These calculated values have been blurred a little, so none is exact.

Using approximate HSE06, we find that the metastable (0/−) charge transition level below the CBM for the O_i–Hf_In pair in ZnGaInO4 (P2/m, an ordered alloy) is about 0.71 eV.
Approximate r2SCAN | rhodium containing dissolved zirconium at 550 kelvin | E_seg,min | -0.74 eV
Approximate r2SCAN | the v_Si–C_Si pair in beta-Si3N4 (remark: the host may rearrange around C_Si–v_Si(-1); C_Si–v_Si can rearrange into a lower defect) | (0/−) charge transition level above the VBM | about 1.47 eV
Q: What is the approximate HSE06 with spin–orbit coupling conduction band lineup (In0.625Al0.375P measured from In0.125Al0.875As0.5625P0.4375) for the In0.125Al0.875As0.5625P0.4375/InxAl1−xP (x = 0.625) interface grown on GaAs(001)? A: about 0.5 eV.
For diffusion of iridium-site vanadium via iridium vacancies in Ir (Fm-3m, fcc), approximate r2SCAN gives the activation energy for diffusion as about 3.94 eV.
Applied to Sn in place of Ga or In at the interface of In0.5Ga0.5P on GaAs(001) (1.56×10¹⁴ per cm²), approximate r2SCAN gives the site-energy difference ΔE (In0.5Ga0.5P interior − GaAs interior) as 0.01 eV.
Result for the v_Zr–W_Hf pair in ordered Hf0.5Zr0.5O2 (Pc, an ordered alloy) (remark: some electrons of W_Hf–v_Zr(-7) may be the host's own; W_Hf–v_Zr(-7) may not be converged; some electrons of W_Hf–v_Zr(-8) may be the host's own; W_Hf–v_Zr(-8) may not be converged; the host may rearrange around W_Hf–v_Zr(-8); a level of W_Hf–v_Zr may be missing), approximate HSE06 level, (7−/8−) charge transition level above the VBM: 5.8 eV.
Turning to diffusion of silicon-site nitrogen via silicon vacancies in SiC (P63mc, 4H, singly positive) (remark: In r2SCAN a form with the empty site further from the guest, or the host further rearranged, lies up to 0.9 eV below the lowest compact form; In r2SCAN the search met a form with two or more host atoms on other elements' sites, 7.3 eV under the path's top; The program warned of excitonic_instability at the lowest form or on the highest hop, so an electronic state may not be the lowest; At the highest saddle the closed shell isn't the lowest electronic state), the approximate HSE06 ΔEm for migration in the (0 0 1) plane amounts to 7.96 eV.
Modelling P63/mmc BN(0001) on R-3m RbLaO2(0001) with approximate r²SCAN+rVV10 with HSE06 band edges, one finds that the conduction band lineup (BN measured from RbLaO2) is -3.73 eV.
In the case of As for Ge in plane 1 (site 3, with 2 Ti and 3 Ge as neighbours) at a contact of amorphous Ti0.50Ge0.50 on Ge, sample 1, the ΔΦBn from approximate r²SCAN (VASP, unrelaxed) is about -0.25 eV.
